# ML-estimated mean atomic volume of Fe2SiTb: 16.0 Å³
# ML-estimated mean atomic volume of AlBiS5Zn2: 23 Å³
# ML-estimated mean atomic volume of CaO6Se2Zn: 14.3 Å³
# ML-estimated mean atomic volume of AlNiTi: 14.3 Å³
# ML-estimated mean atomic volume of GePS: 21 Å³
# ML-estimated mean atomic volume of Au2EuGe2: 21 Å³
# ML-estimated mean atomic volume of CoH4C3Cl3N2 [P-1, #2]: 14.2 Å³
# ML-estimated mean atomic volume of Na6NiSe4: 23 Å³